Machine-learning estimates, not calculations

monoclinic HfO2 (P21/c), W–Ti complex (WHf–TiHf) / ML-HSE06 (remark: shallow levels aren't counted) / trap level E_t − E_v (2−/3−) 5.55 eV
quartz (SiO2) (P3221), Na–Na complex (Na_i–Na_Si) / ML-estimated HSE06 (remark: shallow levels aren't counted) / trap level E_t − E_v (+/0) 1.05 eV
monoclinic ZrHfO4 (Pc), vacancy–La complex (VZr–LaHf), alloy with ordered site occupancy / ML-estimated HSE06 (remark: shallow levels aren't counted) / trap level E_t − E_v (3−/5−) 2.28 eV
beta-Ga2O3, Cu–N complex (Cu_i–N_O) / surrogate HSE06 (remark: shallow levels aren't counted) / trap level E_t − E_v (4+/3+) 0.59 eV
anatase TiO2 (I41/amd), Mg on Ti's site next to Na on Ti's site / ML-predicted HSE06 (remark: shallow levels aren't counted) / trap level E_t − E_v (−/3−) 1.44 eV
zinc-blende ZnS (F-43m), Al on Zn's site next to interstitial Co / ML-estimated HSE06 (remark: shallow levels aren't counted) / trap level E_t − E_v (2+/+) 2.57 eV
GaN, H–La complex (H_i–La_Ga) / ML-HSE06 (remark: shallow levels aren't counted) / trap level E_t − E_v (+/−) 2.93 eV
C (Fd-3m), interstitial F next to interstitial H / estimated HSE06 (remark: shallow levels aren't counted) / trap level E_t − E_v (0/−) 3.65 eV
Ge, vanadium in an interstitial position neighboring a substitutional C dopant / ML-predicted HSE06 (remark: shallow levels aren't counted) / trap level E_t − E_v (2+/+) 0.16 eV
4H-SiC (P63mc), N–Cd complex (NC–CdSi) / ML-HSE06 (remark: shallow levels aren't counted) / trap level E_t − E_v (0/−) 0.76 eV
bixbyite In2O3 (Ia-3), In–P complex (In_i–P_O) / surrogate HSE06 (remark: shallow levels aren't counted) / trap level E_t − E_v (6+/2+) 0.87 eV
alpha-Al2O3, Sn–Sb complex (SnAl–SbAl) / surrogate HSE06 (remark: shallow levels aren't counted) / trap level E_t − E_v (+/−) 5.62 eV
cubic Y2O3 (Ia-3), vacancy–Mo complex (VO–MoY) / ML-estimated HSE06 (remark: shallow levels aren't counted) / trap level E_t − E_v (−/2−) 5.07 eV
hexagonal La2O3 (P-3m1), B on La's site next to S on O's site / ML-predicted HSE06 (remark: shallow levels aren't counted) / trap level E_t − E_v (8+/6+) 0.49 eV
rutile SnO2, N–C complex (NO–CO) / ML-estimated HSE06 (remark: shallow levels aren't counted) / trap level E_t − E_v (3+/+) 2.19 eV